Machine-learning estimates, not calculations

cubic ScAl3(110) grown on hexagonal NbN(10-12)
functional: estimated r²SCAN+rVV10
W_sep: 3.68 J m-2